{"compound": "NbLaBa2O6", "space_group": "P2_1/c, no. 14", "system": "H-on-O substitution (HO), growth conditions giving the lowest defect formation energy", "method": "ML-r2SCAN with HSE06 band edges", "remark": "further charges may be stable", "defect formation energy at mid-gap [eV]": -0.25}